## Y10Ta3Ga6N5 (P41212)
ML-r²SCAN results
room-temperature resistivity: 118 μΩ-cm

## orthorhombic Sr<sub>3</sub>Zn<sub>2</sub>Si<sub>2</sub> (#71)
ML-r²SCAN results
room-temperature resistivity: 73 μΩ-cm

## La2CuRu9 (P1)
ML-r²SCAN results
room-temperature resistivity: 130 μΩ-cm

## cubic PtNi<sub>4</sub>Cd (#216)
ML-r²SCAN results
room-temperature resistivity: 8.1 μΩ-cm

## orthorhombic Pt<sub>4</sub>Sm<sub>3</sub>Ge<sub>4</sub> (#71)
ML-r²SCAN results
room-temperature resistivity: 66 μΩ-cm

## Rh2NiAl (Fm-3m)
ML-PBEsol results
room-temperature resistivity: 9.5 μΩ-cm

## monoclinic Mo<sub>4</sub>Nb<sub>2</sub>N<sub>5</sub> (#12)
ML-r²SCAN results
room-temperature resistivity: 70 μΩ-cm

## tetragonal KMnZnAs<sub>2</sub> (#119)
ML-PBEsol + SOC results
room-temperature resistivity: 62 μΩ-cm

## hexagonal YCuSn (#194)
ML-r²SCAN results
room-temperature resistivity: 29.1 μΩ-cm

## cubic AuMo<sub>2</sub> (#205)
ML-r²SCAN results
room-temperature resistivity: 32.3 μΩ-cm

## tetragonal La<sub>2</sub>Y<sub>2</sub>In<sub>7</sub>Pt<sub>2</sub>Au (#123)
ML-r²SCAN results
room-temperature resistivity: 29.1 μΩ-cm

## Al10Ga6C (P-31m)
ML-r²SCAN results
room-temperature resistivity: 16.8 μΩ-cm

## tetragonal Ir<sub>2</sub>GaAl (#123)
ML-r²SCAN results
room-temperature resistivity: 7.8 μΩ-cm

## monoclinic Ag<sub>2</sub>CuRhO<sub>4</sub> (#10)
ML-PBEsol results
room-temperature resistivity: 50 μΩ-cm

## cubic PtSe<sub>2</sub> (#205)
ML-r²SCAN results
room-temperature resistivity: 47 μΩ-cm

## orthorhombic Nb<sub>11</sub>Si<sub>8</sub> (#62)
ML-r²SCAN results
room-temperature resistivity: 103 μΩ-cm